Machine-learning estimates, not calculations

At the surrogate HSE06 hybrid DFT level, the Br–F complex (Br(N)–F(N)) in alpha-GaN shows a binding energy of the complex (positive if bound) for (Br(N)–F(N))^{0} formed from Br(N)^{0} + F(N)^{0} of 0.9 eV.